Properties predicted by machine learning for materials that may not exist (not first-principles results):

compound, space group, system, functional, remark, result
CaAlSiN3, P21, -, ML-r2SCAN+rVV10, -, mean electron mass 1.1 electron masses
orthorhombic KW19N30, "Amm2, No. 38", (010) slab, ML-r2SCAN, -, surface energy 0.4 J/m²
trigonal BaCs2MnV2O8, "P-3, No. 147", "neutral oxygen vacancy, O-rich chemical potentials", ML-r2SCAN+U, -, defect formation energy 5.3 eV
triclinic V3Ga5Pt3, "P1, No. 1", "neutral vanadium vacancy, V-rich chemical potentials", ML-r2SCAN, -, defect formation energy 1.4 eV
amorphous Zr65Nb35 (at.%), -, -, ML-r2SCAN, a learned potential made the glass; the modulus is about 15% above a fully relaxed glass's, Young's modulus 68 GPa
Ge4(P2Se6)3, P-1, -, ML-r2SCAN+rVV10, -, hole mass 1.8 m_e
I4/mmm Cs2HgO2(001) on F-43m HfPdSn(110), -, -, ML-r2SCAN+rVV10, this method failed a lab check, work of separation 0.4 J/m²
monolayer MoSe2 on Tl(0001), -, -, ML-r2SCAN+rVV10 with HSE06 band edges, this method failed a lab check, electron barrier 0.4 eV
"a-ZrO2–largely disordered La3Cu interface, with 4.5 interfacial O atoms per nm²", -, -, ML-r2SCAN, a learned potential made the glass; this method failed a lab check, effective work function 3.5 eV
monolayer α-In2Se3 (tetrahedral In down) contacted by 1T-TaS2, -, -, ML-r2SCAN+rVV10 with HSE06 band edges, this method failed a lab check, electron barrier 1.1 eV
cubic La2Rh2O7, "Fd-3m, No. 227", -, ML-r2SCAN, -, shear modulus 72 GPa
"AlGaSb (Al fraction 0.4375)–AlGaSb (Al fraction 0.125) heterointerface, coherently strained to (001)-oriented GaP", -, -, ML-HSE06 + spin-orbit coupling, this method failed a lab check, electron barrier from the first layer into the second 0.1 eV
amorphous (WO3)0.701(Al2O3)0.299, -, -, ML-r2SCAN, a learned potential made the glass, static dielectric constant 8
TaTeI2 (2L), -, -, ML-r2SCAN+rVV10, this method failed a lab check, work of separation 0.26 J/m²
monoclinic Ru2MnGa, "C2, No. 5", -, ML-PBEsol, -, resistivity at 300 K 78 μΩ cm
monoclinic Al7GaN8, "Cm, No. 8", -, ML-r2SCAN, -, predicted band gap 4.5 eV
a-HfO2–CuHf interface, -, -, ML-r2SCAN, a learned potential made the glass, unrelaxed work of separation 3.4 J/m²
orthorhombic cobalt(III) phosphate, "Pca2_1, No. 29", -, ML-r2SCAN+U, -, hole mass 10 m_e
amorphous La2Be2O5 on GaN, -, -, ML-r2SCAN with hybrid band edges, a learned potential made the glass; this method failed a lab check, electron barrier 1.9 eV
monolayer SnSe2 contacted by Fe(110), -, -, ML-r2SCAN+rVV10 with HSE06 band edges, this method failed a lab check, electron barrier 0.4 eV
rhombohedral CsAg2BiCl6, "R3, No. 146", -, ML-HSE06, -, predicted band gap 3.7 eV
tetragonal magnesium silicon phosphide, "I-42d, No. 122", phosphorus self-interstitial, ML-HSE06, further charges may be stable, transition level above valence band (0/-1) 1.4 eV
trigonal Cs2Nb9In7O34, "P-3m1, No. 164", -, ML-r2SCAN, -, hole mass 8 m_e
amorphous Ag15Ga23Se62, -, -, ML-r2SCAN with HSE06's shift, a learned potential made the glass; this method failed a lab check, predicted Tauc gap 1.2 eV
orthorhombic LaPd3Sn2, "Cmmm, No. 65", (131) slab, ML-r2SCAN, -, surface energy 0.9 J/m²
cubic BeSn3RuF4, "P-43m, No. 215", -, ML-r2SCAN+rVV10, -, hole mass 2.3 m_e
amorphous Ti44Fe24B6C26 (at.%), -, -, ML-r2SCAN, a learned potential made the glass, density 5.4 g/cm³
hexagonal Ti2AlC(0001)/TiO2(112) (I4_1/amd) interface, -, -, ML-r2SCAN+rVV10 with HSE06 band edges, this method failed a lab check, electron barrier 0.1 eV
amorphous Ni58Y42 oxynitride with 16% N, -, -, ML-r2SCAN, a learned potential made the glass, static dielectric constant 17
orthorhombic Na3LiPu2Se6, "Pmmn, No. 59", -, ML-r2SCAN+rVV10, -, hole mass 2.1 m_e
orthorhombic Yb3TaZnNi21, "Cmmm, No. 65", -, ML-r2SCAN, -, plasma frequency 2.7 eV
YCuSn, F-43m, (100) surface, ML-r2SCAN, -, surface energy 1.3 J/m²